SrMoO4(001) covered by ZrS2(0001) by ML-r2SCAN+rVV10 with HSE06 band edges => valence band offset of the film with respect to the substrate 1.34 eV
BaZrO3(110) covered by LaCuOS(101) by ML-r2SCAN+rVV10 with HSE06 band edges => valence band offset of the film with respect to the substrate 2.56 eV
ScTaO4(110) covered by FeSe2(010) by ML-r2SCAN+rVV10 with HSE06 band edges => valence band offset of the film with respect to the substrate 3.03 eV
SnNb2O6(100) covered by BaF2(111) by ML-r2SCAN+rVV10 with HSE06 band edges => valence band offset of the film with respect to the substrate -3.92 eV
PbS(111) covered by PbI2(0001) [4H polytype] by ML-r2SCAN+rVV10 with HSE06 band edges => valence band offset of the film with respect to the substrate -2.52 eV
MgSe(100) covered by BaMg2As2(0001) by ML-r2SCAN+rVV10 with HSE06 band edges => valence band offset of the film with respect to the substrate 0.87 eV
CO2(001) (P4_12_12) covered by Ag2O3(010) by ML-r2SCAN+rVV10 with HSE06 band edges => valence band offset of the film with respect to the substrate 1.30 eV
Rb2PtCl6(100) covered by NaHF2(01-12) by ML-r2SCAN+rVV10 with HSE06 band edges => valence band offset of the film with respect to the substrate -3.43 eV
P41212 SiO2(100) on Pa-3 NiSe2(110) by ML-r2SCAN+rVV10 with HSE06 band edges => valence band offset of the film with respect to the substrate -3.08 eV
BaMg2Bi2(0001) covered by KYS2(0001) by ML-r2SCAN+rVV10 with HSE06 band edges => valence band offset of the film with respect to the substrate -0.28 eV
ZnGeO3(0001) covered by Cu2HgSiS4(010) by ML-r2SCAN+rVV10 with HSE06 band edges => valence band offset of the film with respect to the substrate 1.52 eV
hexagonal Si3N4(11-20) covered by AlSb(110) by ML-r2SCAN+rVV10 with HSE06 band edges => valence band offset of the film with respect to the substrate 2.03 eV
SrTiO3(110) covered by GaSe(0001) (P6_3/mmc) by ML-r2SCAN+rVV10 with HSE06 band edges => valence band offset of the film with respect to the substrate 1.68 eV
GaF3(01-12) covered by CaF2(110) by ML-r2SCAN+rVV10 with HSE06 band edges => valence band offset of the film with respect to the substrate 3.91 eV
AgScO2(01-12) covered by KI(110) by ML-r2SCAN+rVV10 with HSE06 band edges => valence band offset of the film with respect to the substrate -0.37 eV
CaGeN2(100) covered by ThOS(001) by ML-r2SCAN+rVV10 with HSE06 band edges => valence band offset of the film with respect to the substrate -0.10 eV
NaScO2(10-14) covered by SrMg2N2(0001) by ML-r2SCAN+rVV10 with HSE06 band edges => valence band offset of the film with respect to the substrate 2.39 eV
AgAlS2(101) covered by CaB2O4(101) by ML-r2SCAN+rVV10 with HSE06 band edges => valence band offset of the film with respect to the substrate -2.66 eV
AlGaN2(100) [wurtzite (11-20)] covered by CuPN2(110) by ML-r2SCAN+rVV10 with HSE06 band edges => valence band offset of the film with respect to the substrate 1.03 eV
AgInSe2(101) covered by Ar(110) by ML-r2SCAN+rVV10 with HSE06 band edges => valence band offset of the film with respect to the substrate -5.20 eV
ScVO4(101) covered by Cu2CdGeTe4(001) by ML-r2SCAN+rVV10 with HSE06 band edges => valence band offset of the film with respect to the substrate 3.07 eV
P63/mmc LaSeF(10-10) on F-43m ZnSe(110) by ML-r2SCAN+rVV10 with HSE06 band edges => valence band offset of the film with respect to the substrate -0.09 eV
Dy2O2Te(103) covered by BaTe2(112) by ML-r2SCAN+rVV10 with HSE06 band edges (remark: 4f levels left out) => valence band offset of the film with respect to the substrate 0.49 eV
LaCuO2(01-12) covered by ZnGeN2(100) by ML-r2SCAN+rVV10 with HSE06 band edges => valence band offset of the film with respect to the substrate 0.02 eV